# Estimates from a network trained on simulations for real and hypothetical materials (not simulated directly)

| formula | space group | case | theory | remark | result |
|---|---|---|---|---|---|
| Ta3Ti2Rh | P-1, no. 2 | - | ML-r2SCAN | - | Drude plasma energy ħΩ_p 3.34 eV |
| IrInSb | F-43m, no. 216 | Sb/Ir site exchange, charge: 0 | ML-r2SCAN | - | ΔE for site exchange of a nearby atom pair 2.50 eV |
| CuAu (110) [P4/mmm] on LaAlO3 (10-14) [R-3c] | - | - | ML-r2SCAN+rVV10 with HSE06 band edges | this method failed a lab check | n-type Schottky barrier 1.75 eV |
| CrB2 on diamond(110) | - | - | ML-r2SCAN | - | areal energy density of the interface 4.26 J/m2 |
| AgMgAlS3 | Cc, no. 9 | - | ML-r2SCAN+rVV10 | - | predicted VBM–CBM gap 2.74 eV |
| amorphous SiO2/HfO2 gate stack with 75% Sc–25% Pm oxide dipole layer | - | - | ML-r2SCAN | a learned potential made the glass; this method failed a lab check; the HfO2 is largely crystalline | gate threshold voltage shift -0.244 V |
| Ni3GeS5 | P21 | - | ML-r2SCAN | - | r2SCAN-calculated ε_inf 12.6 |
| La0.5Y0.5Sc0.75Lu0.25O3/Ba0.5Sr0.5Hf0.25Ti0.75O3 interface on LaLuO3(001) | - | - | an ML model of a dielectric-dependent hybrid+SOC | this method failed a lab check | conduction band offset (Ba0.5Sr0.5Hf0.25Ti0.75O3 relative to La0.5Y0.5Sc0.75Lu0.25O3) -2.75 eV |